# Predictions of a model fitted to DFT for possibly hypothetical materials (not calculations)

AgZn<sub>3</sub>GaS<sub>5</sub> (space group No. 1), P<sub>S</sub> by an ML model of the study of a defect (r2SCAN, against HSE06's band edges) (remark: further charges may be stable) -> defect formation energy at mid-gap under the most favorable growth conditions 0.89 eV
KNdSe<sub>2</sub> (space group No. 166), Se<sub>i</sub>, optimal growth conditions for forming the defect by ML-r2SCAN+rVV10 with HSE06 band edges (remark: further charges may be stable) -> defect formation energy E^f for a mid-gap Fermi level 1.55 eV
ZnAl2GeN4 (space group I-42m), interstitial Na by an ML model of the study of a defect (r2SCAN, against HSE06's band edges) (remark: further charges may be stable) -> defect formation energy at mid-gap under the most favorable growth conditions 4.93 eV
Mg<sub>2</sub>TaBO<sub>6</sub> (space group No. 62), V<sub>O</sub>, optimal growth conditions for forming the defect by ML-r2SCAN with HSE06 band edges (remark: further charges may be stable) -> defect formation energy E^f for a mid-gap Fermi level 0.72 eV
Ba<sub>5</sub>Ge<sub>2</sub>N<sub>6</sub> (space group No. 15), Al<sub>Ge</sub> by an ML model of the study of a defect (r2SCAN, against HSE06's band edges) (remark: further charges may be stable) -> defect formation energy at mid-gap under the most favorable growth conditions 0.67 eV
SrTeO<sub>3</sub> (space group No. 14), Cl<sub>O</sub>, optimal growth conditions for forming the defect by ML-r2SCAN with HSE06 band edges (remark: further charges may be stable) -> defect formation energy E^f for a mid-gap Fermi level 1.65 eV
Ba<sub>3</sub>Gd<sub>2</sub>Mg<sub>2</sub>O<sub>8</sub> (space group No. 53), Mn<sub>Mg</sub>, optimal growth conditions for forming the defect by ML-r2SCAN with HSE06 band edges (remark: further charges may be stable) -> defect formation energy E^f for a mid-gap Fermi level -0.16 eV
YCl·H<sub>2</sub>O (space group No. 63), V<sub>O</sub>, optimal growth conditions for forming the defect by ML-r2SCAN with HSE06 band edges (remark: further charges may be stable) -> defect formation energy E^f for a mid-gap Fermi level 1.83 eV
ScGa3O6 (space group P2/m), Pt on Ga's site, in the growth that favours it most by ML-r2SCAN with HSE06 band edges (remark: further charges may be stable) -> defect formation energy E^f for a mid-gap Fermi level 0.83 eV
WS<sub>2</sub> (space group No. 194), vanadium at the W position by an ML model of the study of a defect (r2SCAN+rVV10, against HSE06's band edges) (remark: further charges may be stable) -> defect formation energy at mid-gap under the most favorable growth conditions -0.41 eV
Ti<sub>3</sub>SnO<sub>8</sub> (space group No. 71), Sn<sub>i</sub>, optimal growth conditions for forming the defect by ML-r2SCAN with HSE06 band edges (remark: further charges may be stable) -> defect formation energy E^f for a mid-gap Fermi level -0.61 eV
NaLaMo<sub>2</sub>O<sub>8</sub> (space group No. 82), Tm<sub>Na</sub> by an ML model of the study of a defect (r2SCAN, against HSE06's band edges) (remark: further charges may be stable) -> defect formation energy at mid-gap under the most favorable growth conditions -1.34 eV
V<sub>2</sub>Ir<sub>2</sub>GaSb (space group No. 122), v<sub>Ir</sub>, optimal growth conditions for forming the defect by ML-r2SCAN with HSE06 band edges (remark: further charges may be stable) -> defect formation energy E^f for a mid-gap Fermi level 2.23 eV
Ag<sub>2</sub>ZnIn<sub>2</sub>S<sub>5</sub> (space group No. 122), Ni<sub>Zn</sub> by an ML model of the study of a defect (r2SCAN, against HSE06's band edges, with one trapped carrier's self-interaction removed) (remark: further charges may be stable) -> defect formation energy at mid-gap under the most favorable growth conditions 0.32 eV
TeO2 (space group P41212), C on Te's site, in the growth that favours it most by ML-r2SCAN with HSE06 band edges (remark: further charges may be stable) -> defect formation energy E^f for a mid-gap Fermi level 3.14 eV
LiNb<sub>3</sub>O<sub>8</sub> (space group No. 63), Ca<sub>Li</sub>, optimal growth conditions for forming the defect by ML-r2SCAN with HSE06 band edges (remark: further charges may be stable) -> defect formation energy E^f for a mid-gap Fermi level -1.05 eV
InAl<sub>3</sub>Sb<sub>4</sub> (space group No. 215), Na<sub>In</sub> by an ML model of the study of a defect (r2SCAN+rVV10, against HSE06's band edges) (remark: further charges may be stable) -> defect formation energy at mid-gap under the most favorable growth conditions 1.81 eV
thoreaulite (SnTa<sub>2</sub>O<sub>6</sub>), W<sub>Ta</sub>, optimal growth conditions for forming the defect by ML-r2SCAN with HSE06 band edges (remark: further charges may be stable) -> defect formation energy E^f for a mid-gap Fermi level 0.41 eV
Ruddlesden-Popper K<sub>3</sub>Zn<sub>2</sub>F<sub>7</sub>, Ag<sub>Zn</sub>, optimal growth conditions for forming the defect by ML-r2SCAN with HSE06 band edges (remark: further charges may be stable) -> defect formation energy E^f for a mid-gap Fermi level -0.18 eV
Ga<sub>2</sub>InSb<sub>3</sub> (space group No. 119), V<sub>Sb</sub>, optimal growth conditions for forming the defect by ML-r2SCAN+rVV10 with HSE06 band edges (remark: further charges may be stable) -> defect formation energy E^f for a mid-gap Fermi level 2.07 eV
HfO<sub>2</sub> (space group No. 61), H<sub>i</sub> by an ML model of the study of a defect (r2SCAN, against HSE06's band edges, with one trapped carrier's self-interaction removed) (remark: further charges may be stable) -> defect formation energy at mid-gap under the most favorable growth conditions 1.12 eV
BaCa<sub>2</sub>SnTe<sub>4</sub> (space group No. 42), Na<sub>i</sub> by an ML model of the study of a defect (r2SCAN, against HSE06's band edges) (remark: further charges may be stable) -> defect formation energy at mid-gap under the most favorable growth conditions 1.03 eV
As<sub>2</sub>Te<sub>2</sub>Se (space group No. 166), P<sub>Te</sub> by an ML model of the study of a defect (r2SCAN+rVV10, against HSE06's band edges) (remark: further charges may be stable) -> defect formation energy at mid-gap under the most favorable growth conditions 0.44 eV
NaLaGa<sub>4</sub>S<sub>8</sub> (space group No. 70), Li<sub>Na</sub>, optimal growth conditions for forming the defect by ML-r2SCAN with HSE06 band edges (remark: further charges may be stable) -> defect formation energy E^f for a mid-gap Fermi level 0.36 eV